CaZn<sub>2</sub>GaAg intermetallic (P-4m2) / ML-DFT-r2SCAN / C<sub>11</sub>: 89 GPa
Cd2OF2 (Ibca) / ML-r²SCAN+rVV10 / C<sub>11</sub>: 153 GPa
lanthanum magnesium silicide La<sub>6</sub>MgSi<sub>2</sub> (P-62m) / ML-DFT-r2SCAN / C<sub>11</sub>: 65 GPa
MgTaIr2 (P4/mmm) / ML-DFT-r2SCAN / C<sub>11</sub>: 348 GPa
Hf3Sc2Ta5Al (Cmmm) / ML-DFT-r2SCAN / C<sub>11</sub>: 179 GPa
CaIrZn<sub>2</sub>Al intermetallic (R-3m) / ML-DFT-r2SCAN / C<sub>11</sub>: 156 GPa
VMo3Te4S4 (P-6m2) / ML-r²SCAN+rVV10 / C<sub>11</sub>: 168 GPa
Ba<sub>6</sub>Ge<sub>2</sub>PdIn (R3) / ML-DFT-r2SCAN / C<sub>11</sub>: 35 GPa